ML estimates for real and hypothetical materials (not first-principles results):

crystal & space group & functional & remark & result \\
\hline
tetragonal TaPd5Zn & P4/mmm, tetragonal & ML-r2SCAN meta-GGA & - & free-carrier plasma frequency 3.8 eV \\
BaHf0.75Ti0.25O3/K0.5Ag0.5Nb0.75Sb0.25O3 heterojunction on a (001) BiAl0.25Sc0.75O3 substrate & - & an ML model of a dielectric-dependent hybrid+SOC & this method failed a lab check & barrier height for electrons going from BaHf0.75Ti0.25O3 to K0.5Ag0.5Nb0.75Sb0.25O3 -1.3 eV \\
rhombohedral Ta9Be2Al12SiSe12 & R-3m, rhombohedral & ML-r²SCAN+D4 & - & bulk modulus K 59 GPa \\
tetragonal V6WRu & I4/mmm, tetragonal & ML-r2SCAN meta-GGA & - & predicted band-gap energy 0.0 eV \\